1. PrAlO3 [Pm-3m]: ML-HSE06 with spin-orbit coupling where it matters, over all directions CBM effective mass 0.5 m0
2. Fr3Fe2Mo2Cl19 [P31m]: ML-r²SCAN+U+rVV10 CBM effective mass 6 m0
3. BaCr2(P2O7)2 [P-1]: ML-r²SCAN+U CBM effective mass 4 m0
4. Sr4Sm4Ga3AlO16 [Cm]: ML-r²SCAN, over all directions CBM effective mass 0.6 m0
5. C15H9I2N [P-1]: ML-r²SCAN+rVV10 CBM effective mass 5 m0
6. K3AlP2 [P21/c]: ML-r²SCAN+rVV10 CBM effective mass 0.3 m0
7. Na3NbPoS3 [R3m]: ML-r²SCAN+rVV10 CBM effective mass 1.5 m0
8. NiPdIrF6 [C2/c]: ML-r²SCAN+U CBM effective mass 8 m0